A fitted model's guesses for real and hypothetical materials (not calculations).

At the ML-HSE06+SOC level, In0.5625Al0.4375As0.9375Sb0.0625/In0.0625Al0.9375As on AlAs0.4375Sb0.5625(001) (remark: this method failed a lab check) shows a valence band offset ΔE<sub>v</sub> (positive if lower in In<sub>0.0625</sub>Al<sub>0.9375</sub>As) of 0.17 eV.
According to ML-HSE06+SOC, the Ge/In<sub>x</sub>Ga<sub>1−x</sub>As (x = 0.3125) heterojunction on GaAs(001) (remark: this method failed a lab check) has a valence band offset ΔE<sub>v</sub> (positive if lower in In<sub>0.3125</sub>Ga<sub>0.6875</sub>As) of 0.42 eV.
At the ML-HSE06+SOC level, the In<sub>0.75</sub>Al<sub>0.25</sub>As<sub>0.125</sub>P<sub>0.875</sub>/GaP heterojunction on GaAs(001) (remark: this method failed a lab check) shows a valence band offset ΔE<sub>v</sub> (positive if lower in GaP) of -0.12 eV.
At the ML-HSE06+SOC level, the Al<sub>0.125</sub>Ga<sub>0.875</sub>As<sub>0.625</sub>P<sub>0.375</sub>/In<sub>0.5</sub>Al<sub>0.5</sub>As<sub>0.25</sub>P<sub>0.75</sub> heterojunction on GaAs(001) (remark: this method failed a lab check) shows a valence band offset ΔE<sub>v</sub> (positive if lower in In<sub>0.5</sub>Al<sub>0.5</sub>As<sub>0.25</sub>P<sub>0.75</sub>) of 0.38 eV.
At the ML-HSE06+SOC level, the In<sub>x</sub>Ga<sub>1−x</sub>As (x = 0.3125)/In<sub>0.5</sub>Al<sub>0.25</sub>Ga<sub>0.25</sub>As<sub>0.25</sub>P<sub>0.75</sub> heterojunction on GaAs(110) (remark: this method failed a lab check) shows a valence band offset ΔE<sub>v</sub> (positive if lower in In<sub>0.5</sub>Al<sub>0.25</sub>Ga<sub>0.25</sub>As<sub>0.25</sub>P<sub>0.75</sub>) of 0.56 eV.
At the ML-HSE06+SOC level, InSb/In0.5Al0.25Ga0.25Sb on InSb(001) (remark: this method failed a lab check) shows a valence band offset ΔE<sub>v</sub> (positive if lower in In<sub>0.5</sub>Al<sub>0.25</sub>Ga<sub>0.25</sub>Sb) of -0.02 eV.
According to ML-HSE06+SOC, In0.75Ga0.25As/In0.625Al0.25Ga0.125As0.75Sb0.25 on InP(001) (remark: this method failed a lab check) has a valence band offset ΔE<sub>v</sub> (positive if lower in In<sub>0.625</sub>Al<sub>0.25</sub>Ga<sub>0.125</sub>As<sub>0.75</sub>Sb<sub>0.25</sub>) of -0.19 eV.
According to ML-HSE06+SOC, In0.625Ga0.375As/Hg0.25Mg0.75S0.75Te0.25 on InP(001) (remark: this method failed a lab check) has a valence band offset ΔE<sub>v</sub> (positive if lower in Hg<sub>0.25</sub>Mg<sub>0.75</sub>S<sub>0.75</sub>Te<sub>0.25</sub>) of 0.93 eV.
At the ML-HSE06+SOC level, Al0.8125Ga0.1875As0.625Sb0.375/In0.5625Al0.4375As on InAs(110) (remark: this method failed a lab check) shows a valence band offset ΔE<sub>v</sub> (positive if lower in In<sub>0.5625</sub>Al<sub>0.4375</sub>As) of 0.22 eV.
At the ML-HSE06+SOC level, the AlAs<sub>1−x</sub>Sb<sub>x</sub> (x = 0.4375)/In<sub>x</sub>Ga<sub>1−x</sub>P (x = 0.9375) heterojunction on GaSb(110) (remark: this method failed a lab check) shows a valence band offset ΔE<sub>v</sub> (positive if lower in In<sub>0.9375</sub>Ga<sub>0.0625</sub>P) of 0.27 eV.
At the ML-HSE06+SOC level, the In<sub>x</sub>Ga<sub>1−x</sub>Sb (x = 0.25)/In<sub>0.1875</sub>Al<sub>0.125</sub>Ga<sub>0.6875</sub>Sb heterojunction on In<sub>0.5625</sub>Ga<sub>0.4375</sub>As(001) (remark: this method failed a lab check) shows a valence band offset ΔE<sub>v</sub> (positive if lower in In<sub>0.1875</sub>Al<sub>0.125</sub>Ga<sub>0.6875</sub>Sb) of 0.08 eV.
At the ML-HSE06+SOC level, the Zn<sub>x</sub>Cd<sub>1−x</sub>S (x = 0.1875)/In<sub>0.25</sub>Al<sub>0.75</sub>As<sub>0.375</sub>Sb<sub>0.625</sub> heterojunction on GaAs(001) (remark: this method failed a lab check) shows a valence band offset ΔE<sub>v</sub> (positive if lower in In<sub>0.25</sub>Al<sub>0.75</sub>As<sub>0.375</sub>Sb<sub>0.625</sub>) of -1.98 eV.
At the ML-HSE06+SOC level, the InP<sub>1−x</sub>Sb<sub>x</sub> (x = 0.5625)/InP heterojunction on Al<sub>0.1875</sub>Ga<sub>0.8125</sub>Sb(001) (remark: this method failed a lab check) shows a valence band offset ΔE<sub>v</sub> (positive if lower in InP) of 0.60 eV.
At the ML-HSE06+SOC level, the In<sub>0.0625</sub>Al<sub>0.5625</sub>Ga<sub>0.375</sub>As/In<sub>x</sub>Al<sub>1−x</sub>As (x = 0.25) heterojunction on GaAs(001) (remark: this method failed a lab check) shows a valence band offset ΔE<sub>v</sub> (positive if lower in In<sub>0.25</sub>Al<sub>0.75</sub>As) of 0.04 eV.
At the ML-HSE06+SOC level, the GaSb/Al<sub>x</sub>Ga<sub>1−x</sub>As (x = 0.75) heterojunction on GaAs(001) (remark: this method failed a lab check) shows a valence band offset ΔE<sub>v</sub> (positive if lower in Al<sub>0.75</sub>Ga<sub>0.25</sub>As) of 1.61 eV.
At the ML-HSE06+SOC level, In0.5Al0.5As/Zn0.125Cd0.875S0.625Se0.375 on CdS0.5625Se0.4375(110) (remark: this method failed a lab check) shows a valence band offset ΔE<sub>v</sub> (positive if lower in Zn<sub>0.125</sub>Cd<sub>0.875</sub>S<sub>0.625</sub>Se<sub>0.375</sub>) of 0.95 eV.